Estimates, from a fitted model

Mg<sub>0.11</sub>Ni<sub>0.89</sub>O features an ML-estimated band-gap energy of 4.0 eV.